Estimates, from a fitted model

For each compound: ML-estimated elastic constant C11 [GPa]; ML-estimated Hill shear modulus [gigapascals]; ML-estimated Debye temperature [K]
CsZnF3: 81 23 272
Al23Ba23Ni54: 117 23 222
SrCl0.92H0.08F: 93 26 308
MgCs2F4: 62 16 243
Hg2CaBr6: 29.0 7.2 120
Mn0.11S0.89: 29.4 10 211
PdTl2Br4: 22.6 6.3 108
Nb0.8Fe2.2: 251 80 415
Cs2Rb6Te3PtBr24: 18.8 6.2 119
Ce3N4 (No. 166): 232 63 369
MgIr0.3Zn1.7: 137 40 322
TlCaF3: 94 25 263
AgP: 107 24 235
Sb0.75P1.25: 124 27 266
Ag0.66P3.34: 102 28 318
Sr0.2Ca0.8H2O2: 95 20 391
Cu0.765Ni0.255O2 (No. 164): 202 42 421
PbMg0.32Nb0.68O3: 151 54 338
Pr2HgWO7: 207 50 321
CaGe4F18: 39.8 13 260
Ga0.9Sn0.1 (No. 229): 77 19 218
Ru12As5: 332 80 336
Ca0.4Sr0.6F2: 135 36 409
Hg2In4Zn3Se11: 57 19 191